Task: estimate the ML-r2SCAN meta-GGA result for Ca4DyO5 (R-3m).
Answer: formation enthalpy -3.2 eV atom⁻¹

Q: What does ML-r²SCAN+U give for Gd7Mo7O30 (R-3)?
A: The predicted bandgap is 1.0 eV.

Task: estimate the ML-DD-RSH-CAM result for a C$_{\mathrm{O}}$ center in K$_{6}$Si$_{2}$O$_{7}$ (P2$_{1}$/c) (remark: further charges may be stable).
Answer: ε(1−/0) − E$_{v}$ 5.7 eV

Q: What does ML-r2SCAN meta-GGA give for Ti$_{2}$HfZr$_{4}$ (R3m)?
A: The bulk modulus B$_{0}$ is 98 GPa.

Task: estimate the ML-r²SCAN+rVV10 result for the Ag(111)/monolayer GaS contact.
Answer: W$_{ad}$ (unrelaxed) 0.4 J/m2

Task: estimate the ML-r²SCAN with HSE06's shift result for amorphous Hf39Ga23S38 (remark: a learned potential made the glass; this method failed a lab check).
Answer: predicted E$_{Tauc}$ 2.5 eV

Task: estimate the ML-r²SCAN+rVV10 with HSE06 band edges result for a KMgF$_{3}$(110) [Pm-3m]/SrF$_{2}$(111) [Fm-3m] heterostructure.
Answer: valence-band offset (KMgF$_{3}$ minus SrF$_{2}$) -0.3 eV

Task: estimate the ML-r2SCAN meta-GGA result for FeAlB (0 1 3) (Pmma).
Answer: E$_{ad}$ of H using r²SCAN -0.6 eV

Task: estimate the ML-r²SCAN+rVV10 result for CuZn(110) on top of BaO(110) (rock salt type) (remark: this method failed a lab check).
Answer: reversible work per unit area to separate the interface into two free surfaces 1.1 J/m2

Task: estimate the ML-r²SCAN+rVV10 result for La$_{3}$Y$_{2}$Al$_{5}$Si$_{5}$C$_{10}$ (01-18) (R-3m).
Answer: WF 3.4 eV

Task: estimate the ML-r²SCAN with HSE06's shift result for melt-quenched amorphous Si–Se (14 at.% Si and 86 at.% Se) (remark: a learned potential made the glass; this method failed a lab check).
Answer: predicted E$_{Tauc}$ 1.6 eV

Task: estimate the ML-r²SCAN with HSE06's shift result for melt-quenched amorphous BHfSiZrO$_{x}$ (B:Hf:Si:Zr = 71:16:10:3) (remark: a learned potential made the glass; this method failed a lab check).
Answer: predicted E$_{Tauc}$ 6.3 eV